Y3AlC3 (space group Pmma)
functional: ML-r²SCAN+D4
predicted bandgap: 0.00 eV

orthorhombic Mo3Mn3GeSb2 (space group Cmmm)
functional: ML-DFT-r2SCAN
predicted bandgap: 0.00 eV